Machine-learning estimates, not calculations

* P63/mmc Ta2GaC(0001) on F-43m InP(111)B: surrogate r2SCAN+rVV10 (remark: this method failed a lab check: work of separation) work of separation 3.66 J/m²
* Ti3AlN(100)/AlTi4N3(0001) stack: surrogate r2SCAN+rVV10 work of separation 3.79 J/m²
* Ti5Al2C3(0001)/K3Bi(10-10) stack: surrogate r2SCAN+rVV10 (remark: this method failed a lab check: work of separation) work of separation 0.96 J/m²
* NdCd(110)/CaF2(110) stack: surrogate r2SCAN+rVV10 (remark: this method failed a lab check: work of separation) work of separation 1.18 J/m²
* ZrMo2(100)/VIr3(100) stack: surrogate r2SCAN+rVV10 work of separation 5.92 J/m²
* TaB2(0001)/TiB2(10-11) stack: surrogate r2SCAN+rVV10 work of separation 4.96 J/m²
* Al3Sc(111) in contact with rutile-type TiO2(101): surrogate r2SCAN+rVV10 (remark: this method failed a lab check: a work of adhesion's change between two substrates) work of separation 1.74 J/m²
* ScPd3(111)/Fe3Al2Si4(010) stack: surrogate r2SCAN+rVV10 work of separation 3.38 J/m²